Ta4Nb3W (P4/mmm) | ML-r²SCAN | 700–1350 nm absorption cross section per volume of a sphere in water in the small-particle limit 5.02 μm²/μm³
Y3Ag8In (R3m) | ML-r²SCAN | 700–1350 nm absorption cross section per volume of a sphere in water in the small-particle limit 4.23 μm²/μm³
La4Se2Br3 (P-3m1) | ML-r2SCAN+rVV10 | 700–1350 nm absorption cross section per volume of a sphere in water in the small-particle limit 15.2 μm²/μm³
Sn5Sb4Se (C2/m) | ML-r²SCAN | 700–1350 nm absorption cross section per volume of a sphere in water in the small-particle limit 2.34 μm²/μm³
Y2Cu3Zn6 (P-62m) | ML-r²SCAN | 700–1350 nm absorption cross section per volume of a sphere in water in the small-particle limit 2.82 μm²/μm³
ScTa2FeCo3B6 (P-31m) | ML-r²SCAN | 700–1350 nm absorption cross section per volume of a sphere in water in the small-particle limit 4.58 μm²/μm³
Sn6PTe3Se2 (C2/m) | ML-r2SCAN+rVV10 | 700–1350 nm absorption cross section per volume of a sphere in water in the small-particle limit 2.07 μm²/μm³
SrSSn3 (Cmcm) | ML-r²SCAN | 700–1350 nm absorption cross section per volume of a sphere in water in the small-particle limit 4.89 μm²/μm³
Y3RhCd3Ge2 (P-62m) | ML-r²SCAN | 700–1350 nm absorption cross section per volume of a sphere in water in the small-particle limit 5.74 μm²/μm³
RuPd2In2 (Pmmn) | ML-r²SCAN | 700–1350 nm absorption cross section per volume of a sphere in water in the small-particle limit 4.92 μm²/μm³
Ru2Ni2Ir (C2/m) | ML-r²SCAN | 700–1350 nm absorption cross section per volume of a sphere in water in the small-particle limit 1.79 μm²/μm³
Zn20Co3Ni (Cmmm) | ML-r²SCAN | 700–1350 nm absorption cross section per volume of a sphere in water in the small-particle limit 3.94 μm²/μm³
HfTa2Mo (Immm) | ML-r²SCAN | 700–1350 nm absorption cross section per volume of a sphere in water in the small-particle limit 5.39 μm²/μm³
Ni2SrTe3 (P-3m1) | ML-r2SCAN+rVV10 | 700–1350 nm absorption cross section per volume of a sphere in water in the small-particle limit 6.48 μm²/μm³
In4Cu4AgGe (P-3m1) | ML-r²SCAN | 700–1350 nm absorption cross section per volume of a sphere in water in the small-particle limit 2.32 μm²/μm³
TaV6P2N9 (P-6m2) | ML-r²SCAN | 700–1350 nm absorption cross section per volume of a sphere in water in the small-particle limit 4.15 μm²/μm³
La3Al4Ge2 (Fmmm) | ML-r²SCAN | 700–1350 nm absorption cross section per volume of a sphere in water in the small-particle limit 4.16 μm²/μm³
NiCa (P-3m1) | ML-r²SCAN | 700–1350 nm absorption cross section per volume of a sphere in water in the small-particle limit 9.4 μm²/μm³
Ta6Ge2C3 (F-43m) | ML-r²SCAN | 700–1350 nm absorption cross section per volume of a sphere in water in the small-particle limit 4.24 μm²/μm³
Sr3Ge7Y4 (C2/m) | ML-r²SCAN | 700–1350 nm absorption cross section per volume of a sphere in water in the small-particle limit 5.98 μm²/μm³
Zr6Sb3As2Te (C2/m) | ML-r2SCAN+rVV10 | 700–1350 nm absorption cross section per volume of a sphere in water in the small-particle limit 6.64 μm²/μm³
Zn2MoSn (I4/mmm) | ML-r²SCAN | 700–1350 nm absorption cross section per volume of a sphere in water in the small-particle limit 3.86 μm²/μm³
TmPd6Zn5 (Cmmm) | ML-r²SCAN | 700–1350 nm absorption cross section per volume of a sphere in water in the small-particle limit 5.18 μm²/μm³
TaSe2AlB8 (Pmmn) | ML-r²SCAN | 700–1350 nm absorption cross section per volume of a sphere in water in the small-particle limit 6.72 μm²/μm³
Al2FeIr5B2 (P4/mbm) | ML-r²SCAN | 700–1350 nm absorption cross section per volume of a sphere in water in the small-particle limit 4.25 μm²/μm³
Rb2MgFe6Ag3 (I-43m) | ML-r²SCAN | 700–1350 nm absorption cross section per volume of a sphere in water in the small-particle limit 6.97 μm²/μm³
HfNbAu (P4/mmm) | ML-r²SCAN | 700–1350 nm absorption cross section per volume of a sphere in water in the small-particle limit 5.88 μm²/μm³
Nb4N2SbS (P-6m2) | ML-r²SCAN | 700–1350 nm absorption cross section per volume of a sphere in water in the small-particle limit 4.00 μm²/μm³
NdMn12 (I-4m2) | ML-r²SCAN | 700–1350 nm absorption cross section per volume of a sphere in water in the small-particle limit 4.85 μm²/μm³
Y2Au3Mg2 (Cmcm) | ML-r²SCAN | 700–1350 nm absorption cross section per volume of a sphere in water in the small-particle limit 4.33 μm²/μm³
BaLa15Ga3Ir10 (P-1) | ML-r²SCAN | 700–1350 nm absorption cross section per volume of a sphere in water in the small-particle limit 5.69 μm²/μm³
Pt6Fe5In (P2/m) | ML-r²SCAN | 700–1350 nm absorption cross section per volume of a sphere in water in the small-particle limit 5.11 μm²/μm³